Values estimated by a neural network (not first-principles results):

an Al3Sc(111)/spinel-structured MgAl2O4(001) stack was studied in ML-r2SCAN+rVV10 with HSE06 band edges, where its electron barrier equals 2.79 eV.
Within ML-r2SCAN+rVV10 with HSE06 band edges, a CuAu(101)/monoclinic tungsten trioxide-structured WO3(−101) stack is found to have an electron barrier of 0.06 eV.
a Pd(001)/rock salt-structured CaO(110) stack was studied in ML-r2SCAN+rVV10 with HSE06 band edges, where its electron barrier equals 2.76 eV.
Within ML-r2SCAN+rVV10 with HSE06 band edges, a Mo(110)/rutile-structured SnO2(101) stack is found to have an electron barrier of -0.31 eV.
Within ML-r2SCAN+rVV10 with HSE06 band edges, an Al(111)/Ca-terminated orthorhombic perovskite-structured CaSnO3(010) stack is found to have an electron barrier of -0.06 eV.
a Cu3Au(111)/orthorhombic perovskite-structured LaScO3(001) stack was studied in ML-r2SCAN+rVV10 with HSE06 band edges, where its electron barrier equals 2.68 eV.
an Ag(111)/scheelite-structured PbWO4(001) stack was studied in ML-r2SCAN+rVV10 with HSE06 band edges, where its electron barrier equals 1.20 eV.
Ca(001) on KBr(001) (rock salt structure) was studied in ML-r2SCAN+rVV10 with HSE06 band edges, where its electron barrier equals 0.71 eV.
Within ML-r2SCAN+rVV10 with HSE06 band edges, a CuPd(110)/Si3N4(0001) (β-silicon nitride type) stack is found to have an electron barrier of 4.03 eV.
Within ML-r2SCAN+rVV10 with HSE06 band edges, an Al(111)/molybdite-structured MoO3(100) stack is found to have an electron barrier of 0.34 eV.
a Li(110)/lithiophosphate-structured Li3PO4(110) stack was studied in ML-r2SCAN+rVV10 with HSE06 band edges, where its electron barrier equals 2.48 eV.
Cr(110) on LaGaO3(120) (orthorhombic perovskite structure) was studied in ML-r2SCAN+rVV10 with HSE06 band edges, where its electron barrier equals 1.78 eV.
an Os(0001)/andalusite-structured Al2SiO5(001) stack was studied in ML-r2SCAN+rVV10 with HSE06 band edges, where its electron barrier equals 3.91 eV.
Within ML-r2SCAN+rVV10 with HSE06 band edges, CuZn(110) on Li3PO4(110) (lithiophosphate structure) is found to have an electron barrier of 4.79 eV.
Within ML-r2SCAN+rVV10 with HSE06 band edges, a TiAl(101)/rock salt-structured KBr(110) stack is found to have an electron barrier of 1.38 eV.
a Re(0001)/cuprite-structured Cu2O(111) stack was studied in ML-r2SCAN+rVV10 with HSE06 band edges, where its electron barrier equals 1.02 eV.
Within ML-r2SCAN+rVV10 with HSE06 band edges, an Ir(001)/M′-fergusonite-structured YTaO4(−111) stack is found to have an electron barrier of 2.42 eV.
Within ML-r2SCAN+rVV10 with HSE06 band edges, a Co(0001)/rutile-structured ZnF2(110) stack is found to have an electron barrier of 1.70 eV.
a Rh(001)/fluorite-structured PbF2(111) stack was studied in ML-r2SCAN+rVV10 with HSE06 band edges, where its electron barrier equals 2.75 eV.
Within ML-r2SCAN+rVV10 with HSE06 band edges, a W(110)/scheelite-structured CaWO4(001) stack is found to have an electron barrier of 1.36 eV.
a Nb(110)/Li-terminated γ-LiAlO2-structured LiAlO2(101) stack was studied in ML-r2SCAN+rVV10 with HSE06 band edges, where its electron barrier equals 1.65 eV.
Within ML-r2SCAN+rVV10 with HSE06 band edges, a Pb(111)/lithium niobate-structured LiTaO3(10−10) stack is found to have an electron barrier of 1.11 eV.
a Cr(110)/fluorite-structured CdF2(111) stack was studied in ML-r2SCAN+rVV10 with HSE06 band edges, where its electron barrier equals 0.17 eV.
Sr(111) on Ta2O5(100) (B-type pentoxide structure) was studied in ML-r2SCAN+rVV10 with HSE06 band edges, where its electron barrier equals 0.41 eV.
Within ML-r2SCAN+rVV10 with HSE06 band edges, a Fe(110)/ilmenite-structured ZnTiO3(0001) stack is found to have an electron barrier of 1.41 eV.
Within ML-r2SCAN+rVV10 with HSE06 band edges, a Bi(0001)/ilmenite-structured ZnTiO3(0001) stack is found to have an electron barrier of 2.25 eV.
Within ML-r2SCAN+rVV10 with HSE06 band edges, a Cu(111)/andalusite-structured Al2SiO5(101) stack is found to have an electron barrier of 2.87 eV.
a Na(110)/bixbyite-structured Sc2O3(110) stack was studied in ML-r2SCAN+rVV10 with HSE06 band edges, where its electron barrier equals 1.24 eV.
Within ML-r2SCAN+rVV10 with HSE06 band edges, Ag(001) on LiNbO3(11−20) (lithium niobate structure) is found to have an electron barrier of 0.69 eV.
Within ML-r2SCAN+rVV10 with HSE06 band edges, a Pd(111)/Al2O3(11−20) (corundum type) stack is found to have an electron barrier of 3.81 eV.
Within ML-r2SCAN+rVV10 with HSE06 band edges, an Al(111)/rock salt-structured KBr(110) stack is found to have an electron barrier of 2.16 eV.
an Au(111)/rock salt-structured NaF(110) stack was studied in ML-r2SCAN+rVV10 with HSE06 band edges, where its electron barrier equals 4.63 eV.